ML estimates for materials that may not exist (not calculations)

[ML-r2SCAN+rVV10] BiMgZnAlTe2 (P3m1): conduction-band effective mass = 0.103 m₀
[ML-r2SCAN with HSE06 band edges] CaCN2 (R-3m), sulfur substitutional on nitrogen (S_N), in the growth limit that most favours this defect (remark: further charges may be stable): defect formation energy E^f for a mid-gap Fermi level = 4.19 eV